ML estimates for possibly hypothetical materials (not simulated directly).

crystal; theory; remark; electron barrier [eV]
Mg (10-10) (P63/mmc)/BN (110) (F-43m); ML-r2SCAN+rVV10 with HSE06 band edges; this method failed a lab check; 2.40